ML estimates for possibly hypothetical materials (not first-principles results)

We ran ML-r2SCAN+rVV10 on non-crystalline arsenic-phosphorus-selenium (24 at.% As, 44 at.% P and 32 at.% Se) (remark: a learned potential made the glass) and found that its Young's modulus (Y) is 20.7 GPa. When non-crystalline molybdenum-silicon-nitrogen-hydrogen (45 at.% Mo, 10 at.% Si, 20 at.% N and 25 at.% H, ρ = 2.001 g/cm³) is calculated with ML-r2SCAN+rVV10 (remark: a learned potential made the glass), the Young's modulus (Y) is 161 GPa. When amorphous titanium-tantalum-boron (54 at.% Ti, 15 at.% Ta and 31 at.% B) is calculated with ML-r²SCAN (remark: a learned potential made the glass; the modulus is about 15% above a fully relaxed glass's), the Young's modulus (Y) is 167 GPa. We ran ML-r2SCAN+rVV10 on non-crystalline In/Ti-doped HfO2 (8 cation % In and 6 cation % Ti) (remark: a learned potential made the glass) and found that its Young's modulus (Y) is 146 GPa. We ran ML-r2SCAN+rVV10 on non-crystalline gallium-germanium-tellurium-selenium (5 at.% Ga, 25 at.% Ge, 23 at.% Te and 47 at.% Se) (remark: a learned potential made the glass) and found that its Young's modulus (Y) is 18.7 GPa. We ran ML-r2SCAN+rVV10 on non-crystalline Al-Sn-Zn-O (cation ratio Al:Sn:Zn = 53:30:17) (remark: a learned potential made the glass) and found that its Young's modulus (Y) is 140 GPa. When non-crystalline Zr-P-Ge-O (cation ratio Zr:P:Ge = 61:32:7) is calculated with ML-r2SCAN+rVV10 (remark: a learned potential made the glass), the Young's modulus (Y) is 90 GPa. When non-crystalline Ga-Zn-O (cation ratio Ga:Zn = 72:28) is calculated with ML-r2SCAN+rVV10 (remark: a learned potential made the glass), the Young's modulus (Y) is 104 GPa. We ran ML-r2SCAN+rVV10 on non-crystalline germanium-phosphorus-tellurium-selenium (10 at.% Ge, 14 at.% P, 46 at.% Te and 30 at.% Se) (remark: a learned potential made the glass) and found that its Young's modulus (Y) is 17.5 GPa. When non-crystalline Sr-doped HfO2 (23 cation % Sr) is calculated with ML-r2SCAN+rVV10 (remark: a learned potential made the glass), the Young's modulus (Y) is 117 GPa. We ran ML-r2SCAN+rVV10 on non-crystalline Zn-Ge-W-O (cation ratio Zn:Ge:W = 47:37:16) (remark: a learned potential made the glass) and found that its Young's modulus (Y) is 66 GPa. We ran ML-r2SCAN+rVV10 on non-crystalline silver-selenium (19 at.% Ag and 81 at.% Se) (remark: a learned potential made the glass) and found that its Young's modulus (Y) is 22.0 GPa. We ran ML-r2SCAN+rVV10 on amorphous Si70Zr16P14 oxide (remark: a learned potential made the glass) and found that its Young's modulus (Y) is 64 GPa. When non-crystalline Sr-Ta-Nb-Zr-O (cation ratio Sr:Ta:Nb:Zr = 43:31:13:13) is calculated with ML-r2SCAN+rVV10 (remark: a learned potential made the glass), the Young's modulus (Y) is 71 GPa. We ran ML-r2SCAN+rVV10 on non-crystalline Si33.5B3.3O45.5N17.7 (remark: a learned potential made the glass) and found that its Young's modulus (Y) is 103 GPa. When non-crystalline Hf25.5W6.4O64N4.1 is calculated with ML-r2SCAN+rVV10 (remark: a learned potential made the glass), the Young's modulus (Y) is 119 GPa. We ran ML-r2SCAN+rVV10 on amorphous Ti59Ga29Ta12 oxide (remark: a learned potential made the glass) and found that its Young's modulus (Y) is 113 GPa. When non-crystalline Al/Zn-doped SiO2 (15 cation % Al and 4 cation % Zn) is calculated with ML-r2SCAN+rVV10 (remark: a learned potential made the glass), the Young's modulus (Y) is 70 GPa. We ran ML-r2SCAN+rVV10 on non-crystalline Al-Zr-Nb-O (cation ratio Al:Zr:Nb = 68:24:8) (remark: a learned potential made the glass) and found that its Young's modulus (Y) is 146 GPa. When amorphous Fe65Al27Ta8 is calculated with ML-r²SCAN (remark: a learned potential made the glass; the modulus is about 15% above a fully relaxed glass's), the Young's modulus (Y) is 142 GPa. When amorphous Zr85Al15 is calculated with ML-r²SCAN (remark: a learned potential made the glass; the modulus is about 15% above a fully relaxed glass's), the Young's modulus (Y) is 77 GPa. When non-crystalline copper-silicon-nitrogen (5 at.% Cu, 80 at.% Si and 15 at.% N, ρ = 2.512 g/cm³) is calculated with ML-r2SCAN+rVV10 (remark: a learned potential made the glass), the Young's modulus (Y) is 133 GPa. We ran ML-r2SCAN+rVV10 on non-crystalline Ba-Ta-O (cation ratio Ba:Ta = 52:48) (remark: a learned potential made the glass) and found that its Young's modulus (Y) is 51.1 GPa. We ran ML-r2SCAN+rVV10 on non-crystalline SiN0.351 (ρ = 2.428 g/cm³) (remark: a learned potential made the glass) and found that its Young's modulus (Y) is 139 GPa.